Surrogate-model predictions for known or invented materials (not simulated directly):

Calculations on the trigonal Hg3Al8 (11-20) surface (space group P3m1) with ML-r2SCAN meta-GGA yield a WF of 4.15 eV.
With ML-r²SCAN with HSE06 band edges, we obtain for C on N's site in Zn4P6N12S (space group I-43m) (remark: further charges may be stable) a (0/1-) level relative to the valence band maximum of 2.51 eV.